Estimates, from a fitted model

For each compound: ML-estimated band-gap energy [electron volts]; ML-estimated volume per atom [Å³]
Ag2ZnSn0.03Ge0.97S4 | 2.49 21.5
Nd0.53Gd0.47AlO3 | 6.57 10.64
Al0.7In0.3As0.83P0.17 | 2.10 23.7
ZrSe1.7S0.3 | 1.15 24.7
Al3S4 | 3.67 17.94
Ti4Sr2O9F2 (No. 12) | 3.15 12.30
NaCd0.99Mn0.01As | 0.45 23.1
Ca2Li3Ge8N13 | 3.75 11.89
AgVNa2Se4 | 1.33 26.1
CaInAlTe4 | 1.43 32.4
Mg3Rb2Se4 (No. 72) | 3.56 28.8
Mg0.7Cu0.3Rh2O4 | 1.45 10.80
FeGe2Li0.99Mg0.01O6 | 2.75 11.07
Cu2SrSiS4 | 3.05 20.0
Rb0.712Cu0.178Ge2.6P2.5 | 1.40 24.3
KSb(CrO4)2 | 1.93 15.74
RbZn4(AlO3)3 | 3.91 12.76
AlCdCsTe3 | 2.30 37.2
AsPbS3 | 1.86 23.8
K1.25Bi4.35Sb2.9Pb3.5Se15 | 0.56 28.6
Cr2BaTe4 | 0.42 29.0
Rb2TiLi2Se4 | 2.34 28.7
Ba2AlNbO6 (barium aluminum niobate) | 3.85 12.74
Dy2S0.95Se0.05O2 | 4.28 16.49